Learned estimates of DFT results (not simulated directly)

nickel germanide NiGe64 [R-3m], (11-20) slab by ML-r²SCAN => ionization potential 4.83 eV
ordered Ga0.25Al0.75Sb0.75As0.25(210) [Pmn21] by ML-r2SCAN+rVV10 => ionization potential 5.10 eV
CsReSiN4 [P-3m1], (10-12) surface by ML-r²SCAN => ionization potential 4.84 eV
SmP5O14(012) [P21/c] by ML-r2SCAN+rVV10 (remark: 4f levels left out) => ionization potential 7.80 eV
Ag2GeSeTe2(130) [Cmc21] by ML-r2SCAN+rVV10 => ionization potential 5.27 eV
cesium nickel selenide Cs2Ni3Se4 [Ibam], (112) slab by ML-r²SCAN => ionization potential 3.89 eV
cesium gold sulfide CsAu3S2 [P-3m1], (10-13) slab by ML-r2SCAN+rVV10 => ionization potential 4.79 eV
C6H13NO2(110) [P1] by ML-r2SCAN+rVV10 => ionization potential 5.76 eV
cadmium phosphide(01-12) [R-3] by ML-r²SCAN => ionization potential 4.76 eV
bismuth indium telluride BiInTe [Pnma], (001) slab by ML-r²SCAN => ionization potential 5.19 eV
AlBiTeO6(10-10) [P-6c2] by ML-r²SCAN => ionization potential 6.64 eV
ScCa3PS3(110) [P4/mmm] by ML-r²SCAN => ionization potential 3.85 eV
radium iron niobium oxide Ra3FeNb2O9 [P-3m1], (0001) slab by ML-r²SCAN => ionization potential 2.28 eV
AgYTeS(001) [P21] by ML-r2SCAN+rVV10 => ionization potential 5.63 eV
CsPbSb [C2221], (010) surface by ML-r²SCAN => ionization potential 2.92 eV
LaGaO3 [Pnma], (100) surface by ML-r2SCAN+U => ionization potential 6.36 eV